Compound	Space group	Theory	Predicted band gap [eV]
orthorhombic Ag2LiCsCl4	#23	ML-hybrid DFT (HSE06)	3.18
cubic CdMoZr2	#225	ML-hybrid DFT (HSE06)	0.00
tetragonal YCsTe4	#125	ML-hybrid DFT (HSE06)	0.74
trigonal In6Cd9Y6Ge2Te22	#156	ML-hybrid DFT (HSE06)	0.61